Estimated by a model fitted to DFT

Task: estimate the ML-predicted r2SCAN+rVV10 result for a tetragonal TiGa₃(112)/monoclinic NbSb₂(201̄) junction.
Answer: work of interfacial separation 1.7 J/m²

Q: What does ML-predicted r2SCAN+rVV10 give for a cubic TmAu(110)/orthorhombic Cu₂GeTe₃(121) junction?
A: The work of interfacial separation is 1.8 J/m².